Rough figures, taken from calculations and perturbed at random

Within approximate HSE06 hybrid DFT, a nitrogen–yttrium defect pair (NO–YZr) in zircon-type ZrSiO4 is found to have an E_bind (N_O^{-1} + Y_Zr^{-1} -> (N_O-Y_Zr)^{-2}, energy cost of separating the pair) of -0.23 eV.
Within approximate HSE06 hybrid DFT, a gallium–oxygen defect pair (GaAs–OAs) in zinc-blende gallium(III) arsenide in F-43m, No. 216 is found to have an E_bind (EF at midgap, energy cost of separating the pair) of 1.02 eV.
Carbon diffusing interstitially in zinc-blende ZnSe in F-43m, No. 216 (neutral charge state, unpaired electrons: 2) was studied in approximate r2SCAN meta-GGA (remark: If the spin changes on the way, to 0 unpaired electrons, the barrier in r2SCAN could be as low as 0.99 eV; If the spin changes on the way, to 0 unpaired electrons, the barrier in HSE06 could be as low as 0.88 eV; In r2SCAN, in the smaller cell, this record's own spin lies at only 0.86 eV at the highest saddle of the path with 0 unpaired electrons), where its 3D migration barrier equals 0.97 eV.
An indium–strontium defect pair (InHf–SrHf) in monoclinic hafnium dioxide was studied in approximate HSE06 hybrid DFT (remark: the host may rearrange around In_Hf–Sr_Hf(0); the host may rearrange around Sr_Hf(0)), where its E_bind (neutral defects, energy cost of separating the pair) equals 0.91 eV.
A germanium–magnesium defect pair (GeAl–MgAl) in 2H-aluminium nitride was studied in approximate HSE06 hybrid DFT, where its E_bind (Ge_Al^{+1} + Mg_Al^{0} -> (Ge_Al-Mg_Al)^{+1}, energy cost of separating the pair) equals 0.37 eV.
Within approximate HSE06 hybrid DFT, a magnesium–sulfur defect pair (MgSi–SO) in α-quartz silicon dioxide (remark: the host may rearrange around Mg_Si(0)) is found to have an E_bind (Mg_Si^{0} + S_O^{0} -> (Mg_Si-S_O)^{0}, energy cost of separating the pair) of 4.21 eV.
Al migration by the interstitial mechanism in ZnTe in F-43m (zinc-blende, charge +1) was studied in approximate r2SCAN meta-GGA, where its 3D migration barrier equals 1.56 eV.
Nickel diffusing interstitially in bixbyite yttrium(III) oxide in Ia-3, No. 206 (2+ charge state, unpaired electrons: 2) was studied in approximate r2SCAN meta-GGA, where its 3D migration barrier equals 1.29 eV.
Within approximate HSE06 hybrid DFT, an arsenic–boron defect pair (AsSi–BSi) in 4H-carborundum in P63mc, No. 186 is found to have an E_bind (neutral defects, energy cost of separating the pair) of 3.35 eV.
Within approximate HSE06 hybrid DFT, an yttrium–vacancy defect pair (YAl–VAl) in alpha-aluminium oxide (remark: Y_Al–v_Al can rearrange into a lower defect; v_Al can rearrange into a lower defect) is found to have an E_bind (neutral defects, energy cost of separating the pair) of 0.39 eV.
Ga on Mg's site next to a vacancy of O in MgO in Fm-3m was studied in approximate HSE06 hybrid DFT, where its E_bind (Ga_Mg^{+1} + V_O^{+2} -> (Ga_Mg-V_O)^{+3}, energy cost of separating the pair) equals -0.88 eV.
A silicon–vacancy defect pair (SiAs–VAs) in cubic boron monoarsenide in F-43m, No. 216 was studied in approximate HSE06 hybrid DFT (remark: Si_As–v_As(+1) can rearrange into a lower defect; Si_As–v_As(0) can rearrange into a lower defect; at or just beyond a band edge in HSE06), where its (+1/0) donor level above the valence band equals 0.32 eV.
A lanthanum–fluorine defect pair (La_Zr–F_i) in monoclinic zirconium oxide was studied in approximate HSE06 hybrid DFT (remark: F_i can rearrange into a lower defect), where its E_bind (La_Zr^{-1} + F_i^{-1} -> (La_Zr-F_i)^{-2}, energy cost of separating the pair) equals 0.44 eV.
Within approximate HSE06 hybrid DFT, F on O's site next to Si on Hf's site in HfSiO4 in I41/amd is found to have an E_bind (F_O^{+1} + Si_Hf^{0} -> (F_O-Si_Hf)^{+1}, energy cost of separating the pair) of 1.14 eV.
A fluorine–vacancy defect pair (FS–VMo) in 2H-molybdenum(IV) sulfide in P63/mmc, No. 194 was studied in approximate HSE06 hybrid DFT, where its (0/-1) acceptor level above the valence band equals 0.81 eV.
Within approximate HSE06 hybrid DFT, an arsenic–platinum defect pair (AsSi–PtSi) in c-elemental silicon is found to have an E_bind (EF at the CBM, energy cost of separating the pair) of 0.64 eV.
Within approximate HSE06 hybrid DFT, an aluminum–silicon defect pair (AlGe–SiGe) in diamond-cubic germanium in Fd-3m, No. 227 is found to have an E_bind (neutral defects, energy cost of separating the pair) of 0.05 eV.
Bromine diffusing interstitially in zinc-blende gallium(III) antimonide in F-43m, No. 216 (1+ charge state) was studied in approximate HSE06 hybrid DFT (remark: The final single points moved r2SCAN's barrier by -0.14 eV, so it depends on the k-points, or on which electronic state a run finds), where its 3D migration barrier equals 1.28 eV.
Fluorine diffusing interstitially in tetragonal strontium titanium oxide in I4/mcm, No. 140 (1+ charge state) was studied in approximate r2SCAN meta-GGA (remark: r2SCAN's barrier changed by +0.56 eV from the smaller supercell to the larger, so it may not be converged in the cell's size; At the highest saddle the closed shell isn't the lowest electronic state), where its 3D migration barrier equals 2.72 eV.
Copper diffusing interstitially in ordered zinc-blende GaInAs2 in P-4m2, No. 115 (1+ charge state) was studied in approximate HSE06 hybrid DFT (remark: The lowest form's or the saddle's largest moves, in the smaller cell and then in HSE06, add up to over 0.8 Å, so HSE06's value is less sure), where its (0 0 1) in-plane migration barrier equals 0.17 eV.
Within approximate HSE06 hybrid DFT, a lithium–vacancy defect pair (LiBe–VBe) in α-beryllia (remark: Li_Be–v_Be can rearrange into a lower defect) is found to have an E_bind (Li_Be^{-1} + V_Be^{-2} -> (Li_Be-V_Be)^{-3}, energy cost of separating the pair) of -1.06 eV.
Within approximate HSE06 hybrid DFT, O on F's site next to interstitial F in CaF2 in Fm-3m (remark: O_F–F_i(+2) has rearranged away from the named sites; the host may rearrange around O_F(+2)) is found to have an E_bind (O_F^{+2} + F_i^{0} -> (O_F-F_i)^{+2}, energy cost of separating the pair) of 1.58 eV.
Within approximate HSE06 hybrid DFT, a lithium–fluorine defect pair (Li_Ga–F_i) in wurtzite gallium(III) nitride (remark: Li_Ga–F_i can rearrange into a lower defect) is found to have a (-2/-3) triple acceptor level above the valence band of 2.26 eV.
Within approximate HSE06 hybrid DFT, phosphorus diffusing interstitially in cuprite dicopper oxide in Pn-3m, No. 224 (1+ charge state) (remark: At the highest saddle the closed shell isn't the lowest electronic state) is found to have a 3D migration barrier of 1.33 eV.
Vacancy-mediated sulfur diffusion on the nitrogen sublattice in hexagonal boron nitride in P63/mmc, No. 194 (2+ charge state) was studied in approximate r2SCAN meta-GGA (remark: The guest and the vacancy have formal charges of one sign, so they may repel, and be kept together only by the definition; At the highest saddle the closed shell isn't the lowest electronic state), where its 3D migration barrier equals 5.16 eV.
Within approximate HSE06 hybrid DFT, a lithium–tin defect pair (LiZn–SnIn) in indium gallium zinc oxide in P2/m, No. 10 (ordered alloy structure) is found to have an E_bind (Li_Zn^{+1} + Sn_In^{+1} -> (Li_Zn-Sn_In)^{+2}, energy cost of separating the pair) of -0.41 eV.
Within approximate HSE06 hybrid DFT, N on O's site next to Y on Hf's site in HfZrO4 in Pc (an ordered alloy) (remark: the host may rearrange around N_O–Y_Hf(+4); N_O–Y_Hf(+4) may not be converged) is found to have a (+4/+3) transition level above the valence band of 1.71 eV.
C on Si's site next to Ti on Si's site in beta-Si3N4 in P63/m was studied in approximate HSE06 hybrid DFT (remark: some electrons of C_Si–Ti_Si(-4) may be the host's own; C_Si–Ti_Si(-4) may not be converged), where its E_bind (C_Si^{-2} + Ti_Si^{-2} -> (C_Si-Ti_Si)^{-4}, energy cost of separating the pair) equals -0.18 eV.
Within approximate r2SCAN meta-GGA, Sn migration by the vacancy mechanism in Ru in P63/mmc (hcp, on Ru's site, paired with a vacancy of Ru) is found to have an Em (along [1 0 0] and possibly other directions) of 2.7 eV.
Within approximate r2SCAN meta-GGA, Pt migration by the interstitial mechanism in Sc2O3 in Ia-3 (bixbyite, charge 0) is found to have a 3D migration barrier of 1.11 eV.
A silver–sulfur defect pair (AgZn–SO) in wurtzite zinc(II) oxide was studied in approximate HSE06 hybrid DFT (remark: Ag_Zn–S_O(+5) can rearrange into a lower defect; Ag_Zn–S_O(+5) has rearranged away from the named sites; the host may rearrange around Ag_Zn–S_O(+5); Ag_Zn–S_O(+5) may not be converged; the host may rearrange around S_O(+2)), where its E_bind (Ag_Zn^{+1} + S_O^{+2} + 2 h⁺ -> (Ag_Zn-S_O)^{+5}, energy cost of separating the pair) equals 3.97 eV.
Within approximate r2SCAN meta-GGA, germanium diffusing interstitially in rhombohedral lanthanum aluminum oxide in R-3c, No. 167 (neutral charge state) (remark: r2SCAN's barrier changed by -0.39 eV from the smaller supercell to the larger, so it may not be converged in the cell's size) is found to have a 3D migration barrier of 1.24 eV.